ML-r2SCAN meta-GGA predicts that PSn₂Y₄ (space group I4/mmm) has a second-order elastic constant C33 of 142 GPa.
ML-r2SCAN+rVV10 predicts that AuBr₄Li (space group P2₁/c) has an E_coh of 2.59 eV atom⁻¹.
ML-r2SCAN meta-GGA predicts that CuOsRe₂ (space group Cmcm) has a second-order elastic constant C44 of 174.4 GPa.
ML-r2SCAN+U+rVV10 shifted to the HSE06 gap predicts that MgCrCoRhCl10 (space group P63/mmc) has a direct absorption onset at α = 1 μm⁻¹ of 2.89 eV.
ML-r2SCAN meta-GGA predicts that a neutral N vacancy in HfMgN₄Zr₂ (space group P2/m) (N-rich regime) has a ΔM_net of 0.00 μB.
ML-r2SCAN meta-GGA predicts that O₅Pd₂TiTl (space group Imma) (remark: probably metallic, and in good metals electrons carry most of the heat) has a minimum lattice thermal conductivity of 0.90 W m⁻¹ K⁻¹.
ML-r2SCAN+rVV10 shifted to the HSE06 gap gives PdMnXeCl12 (space group Cc) a refractive index at 589 nm of 2.62.
ML-r2SCAN+SOC gives AgSe₂Y (space group Pnma) a spin splitting of the conduction band of 0.0 meV.